Surrogate-model predictions

compound; method; remark; work per unit area to separate the interface into two free surfaces [J/m2]
film of hexagonal Dy(0001) on α-Co2Si(001); estimated r²SCAN+rVV10; -; 3.7
film of body-centered cubic V(100) on defect chalcopyrite ZnIn2Te4(100); estimated r²SCAN+rVV10; this method failed a lab check: work of separation; 1.9
film of tetragonal BaTe3(001) on tetragonal ZnGa2Se4(001); estimated r²SCAN+rVV10; -; 0.6
film of body-centered cubic Ta(110) on corundum-type Cr2O3(0001); estimated r²SCAN+rVV10; this method failed a lab check: work of separation; 2.8